Estimates from a network trained on simulations

monoclinic Ti$_8$Fe$_{13}$Ge$_7$ (titanium iron germanide) [Cm]
functional: ML-DFT-r2SCAN
cohesive energy per atom: 4.80 eV atom⁻¹

hexagonal BCrNb$_7$Si$_7$Zr$_8$ [P6$_3$/mmc]
functional: ML-DFT-r2SCAN
cohesive energy per atom: 6.27 eV atom⁻¹

UAgGePt2 [P4/nmm]
functional: ML-DFT-r2SCAN
cohesive energy per atom: 5.30 eV atom⁻¹

hexagonal Ti$_2$Fe$_2$ZnC$_3$ (titanium iron zinc carbide) [P6$_3$/mmc]
functional: ML-DFT-r2SCAN
cohesive energy per atom: 5.68 eV atom⁻¹

Ba2InAg [Amm2]
functional: ML-DFT-r2SCAN
cohesive energy per atom: 2.69 eV atom⁻¹

orthorhombic Ca-Mg-In compound Ca$_6$MgIn$_5$ [Cmmm]
functional: ML-DFT-r2SCAN
cohesive energy per atom: 2.67 eV atom⁻¹

CaAl2Sn [Cmcm]
functional: ML-DFT-r2SCAN
cohesive energy per atom: 3.42 eV atom⁻¹

CrTi2H3 [Immm]
functional: ML-DFT-r2SCAN
cohesive energy per atom: 3.61 eV atom⁻¹